Properties predicted by machine learning for possibly hypothetical materials (not simulated directly).

Q: What does ML-r2SCAN+rVV10 give for a neutral Y vacancy in Y6ZnSb2 (P-62m) (Y-rich)?
A: The formation energy before relaxation is 2.25 eV.

Q: What does ML-r²SCAN give for F$_{2}$MoO$_{3}$Sr (P2$_{1}$/m) (evaluated at temperature T = 300 K)?
A: The median heat-carrier lifetime is 1.47 ps.

Q: What does ML-r²SCAN give for Ba5V3O12F (P63/m)?
A: The predicted volume deformation potential of the minimum direct band gap is -0.90 eV.

Q: What does ML-r2SCAN+rVV10 give for a film of Fm$\bar{3}$m Pt(111) on Fm$\bar{3}$m ThGe(100)?
A: The interfacial contact potential is 2.02 eV.

Task: estimate the ML-r2SCAN+rVV10 result for C$_{10}$H$_{18}$Mg$_{2}$N$_{4}$O$_{10}$ (C2/c).
Answer: predicted volume deformation potential of the minimum direct band gap 0.94 eV

Q: What does ML-r²SCAN give for La2Y5RhO2 (P-31m)?
A: The largest principal value of ω$_{p}$ is 2.46 eV.

Task: estimate the ML-r2SCAN+rVV10 result for a film of Pm$\bar{3}$m ErMg(100) on Pnma PtSi(100).
Answer: interfacial contact potential -2.06 eV

Task: estimate the ML-r2SCAN+rVV10 result for W26S53 (P1) (at 300 K).
Answer: coherence contribution to lattice thermal conductivity in percent 0.8

Task: estimate the ML-r²SCAN result for CuPdZn$_{2}$ (Pmmn).
Answer: interband imaginary permittivity ε″ at 3 eV 6.25

Q: What does ML-r2SCAN+rVV10 give for Fm-3m KF(100) on P-3m1 CaI2(0001)?
A: The minimum interfacial distance is 3.56 Å.

Task: estimate the ML-r²SCAN result for AgGa$_{8}$In$_{4}$Sc$_{3}$ (R$\bar{3}$m).
Answer: interband imaginary permittivity ε″ at 0.5 eV 125

Q: What does ML-r²SCAN give for Ga$_{3}$PtY (Cmcm)?
A: The interband imaginary permittivity ε″ at 1.25 eV is 26.1.